Predictions of a model fitted to DFT for known or invented materials:

ML-r²SCAN+U and HSE06 run on Ca3Ni2O6 in R-3c finished: static εr = 14
ML-DFT-r2SCAN run on YAlWO6 in P-31c finished: static εr = 23
ML-PBE0 run on Sr6TiO8 in Fm-3m finished: static εr = 20
ML-r²SCANh run on GaSi3N5 in P-6 finished: static εr = 8
ML-r²SCAN and r²SCAN+rVV10 run on Mg2Sn2Sb3P in C2 finished: static εr = 13
ML-r²SCAN+U and HSE06 run on CsFeBP2O8(OH) in P2_1/c finished: static εr = 7
ML-r²SCAN and HSE06 run on Ba2ZnSi2O7 in P-42_1m finished: static εr = 8
ML-DFT-r2SCAN run on MgCrGaO4 in P41 finished: static εr = 9
ML-DFT-r2SCAN run on CaB2C2 in Cmce finished: static εr = 17
ML-DFT-r2SCAN run on Ag2AuGaF6 in C2/m finished: static εr = 8
ML-r²SCAN and r²SCAN+rVV10 run on Zn2InPS2 in Cmc2_1 finished: static εr = 10
ML-DFT-r2SCAN run on Cd2CrO5 in C2/m finished: static εr = 11